A fitted model's guesses for known or invented materials (not calculations).

ML-r²SCAN predicts that Ir2SnPt in Pmmn, no. 59 has a lateral contraction ratio ν of 0.349.

ML-r²SCAN predicts that La2IrAl3 in Pca21, no. 29 has a lateral contraction ratio ν of 0.306.